# Estimates from a network trained on simulations for materials that may not exist

With ML-r²SCAN with HSE06 band edges, we obtain for interstitial H in hexagonal ScCuO2 in P6_3/mmc, #194 (remark: further charges may be stable) a (0/−) acceptor level above the valence band of 2.04 eV.